Source of all values: a machine-learned model estimating the named method's output, not calculations or measurements. Some random noise has been added.

The binding energy (positive if they attract) (between neutral defects) that ML-estimated HSE06 assigns to a defect pair of N at a substitutional site and an interstitial Cu atom in silicon is 1.2 eV.
We report the ML-estimated HSE06 total binding energy (energy released on assembling the neutral cluster from isolated neutral defects) for a vacancy decorated with one Zn and three Te on adjacent substitutional sites in Si as 10.5 eV.
Method: ML-estimated HSE06; property: interstitial detachment energy (cost of moving the added interstitial far from the cluster, all species neutral); structure: diamond cubic Si (Fd-3m) containing an interstitial copper atom attached to the vacancy-dopant cluster Ga4V; value: 2.5 eV.
Method: ML-estimated HSE06; property: pairing energy for neutral pair from neutral constituents (positive if bound); structure: Ga on Si's site next to Sc on Si's site in zinc-blende SiGe (F-43m, an ordered alloy); value: 0.6 eV.
Density functional theory with ML-estimated HSE06 puts the binding energy E_b (isolated defects minus complex) for neutral pair from neutral constituents for Hf at an interstitial site paired with W at an interstitial site (Hf_i–W_i) in Si at 1.2 eV.
Here the Eb (neutral pair from neutral constituents, energy cost of separating the pair) for a defect pair of Sc at a substitutional site and In at a substitutional site (ScSi–InSi) in Si is given by ML-estimated HSE06 as 0.7 eV.
The predicted association energy (positive means attraction) for neutral defects for a Sb–Zn defect pair (Sb_Si–Zn_Ge) in zinc-blende SiGe (F-43m, ordered alloy), using ML-estimated HSE06, is about 1.5 eV.
ML-estimated HSE06 | Fe incorporated on the Ge sublattice paired with Zr at an interstitial site in zinc-blende Si0.5Ge0.5 (alloy with ordered site occupancy) | binding energy of the complex (> 0 is attractive) for neutral pair from neutral constituents | about 2.2 eV
The entry for one vanadium atom in an interstitial position added to a vacancy with one Zn on neighbouring lattice sites in diamond cubic Si (Fd-3m, #227) records the ML-estimated HSE06 interstitial detachment energy (cost of moving the added interstitial far from the cluster, all species neutral) as 2.55 eV.
At the ML-estimated HSE06 level, the interstitial detachment energy (cost of moving the added interstitial far from the cluster, all species neutral) for the complex formed when a single chlorine interstitial joins the vacancy-centred Zn3V cluster in diamond cubic Si (Fd-3m) is 5.4 eV.
The value we adopt for the ML-estimated HSE06 pair binding energy for neutral defects (isolated defects minus complex) of substitutional As on the Si site next to substitutional Hf on the Ge site in zinc blende SiGe (ordered arrangement of the alloy atoms) is about 1.2 eV.
For a bromine substitutional paired with an oxygen substitutional in diamond cubic silicon (#227), the binding energy (positive if they attract) (between neutral defects) expected from ML-estimated HSE06 is about 2.73 eV.
Turning to C_i–Sn_Si in zinc-blende Si0.5Ge0.5 (F-43m, #216, ordered alloy), the ML-estimated HSE06 binding energy (neutral defects, positive if bound) amounts to -0.1 eV.
The value we adopt for the ML-estimated HSE06 pairing energy for neutral defects (positive = bound) of a nearest-neighbor V_Si–Scᵢ pair in diamond cubic silicon is 3.1 eV.
ML-estimated HSE06 predicts the interstitial-to-cluster binding energy for silicon-I containing an interstitial tantalum atom attached to a vacancy whose nearest neighbours include three C (remark: all defects neutral) to be about 4.8 eV.
With the ML-estimated HSE06 functional, the binding energy of the added interstitial for a complex of one vacancy and one S on adjoining lattice sites in elemental silicon with molybdenum at an interstitial site attached (remark: all defects neutral) works out to 3.1 eV.
ML-estimated HSE06 | the Zn_Ge–Ruᵢ complex in zinc-blende Si₀.₅Ge₀.₅ (F4̄3m, no. 216, an ordered alloy) | E_b (isolated defects minus complex) for neutral pair from neutral constituents | 1.86 eV
Our ML-estimated HSE06 estimate of the binding energy (positive if they attract) (between neutral defects) for a nearest-neighbor Cr_Si–N_Si pair in diamond cubic silicon (Fd-3m) is about 2.3 eV.
